Output of a DFT surrogate for known or invented materials

ML-r2SCAN predicts that tetragonal Al2 Ba1 Ca1 F10 [I4/mmm] (T = 300 K) has a four-phonon percentage of the total scattering rate of heat-carrying phonons of 10.8.